Machine-learning estimates, not calculations

| Formula | Symmetry | Case | Method | Remark | Result |
|---|---|---|---|---|---|
| InGaZnO4 | P2/m | K_i–Ge_Zn complex, chemically ordered alloy | ML-estimated hybrid DFT (HSE06) | - | binding energy (energy cost of separating the pair) for Ge_Zn²⁺ + K_i⁺ + 2 e⁻ ⇌ (Ge_Zn-K_i)⁺ -0.65 eV |
| o-HfO2 | Pca21 | Te_O–Ta_Hf complex | ML-predicted hybrid DFT (HSE06) | - | binding energy (energy cost of separating the pair) for Ta_Hf⁺ + Te_O⁴⁺ ⇌ (Ta_Hf-Te_O)⁵⁺ -0.16 eV |
| TiN | Fm-3m | nitrogen-vacancy-assisted migration of nitrogen-site chromium, rock-salt | ML-DFT (r2SCAN) | - | migration barrier 3.67 eV |
| bixbyite In2O3 | Ia-3 | N on O's site next to Sc on In's site | ML-hybrid DFT (HSE06) | shallow levels aren't counted | trap depth Ec − Et (3+/2+) 1.33 eV |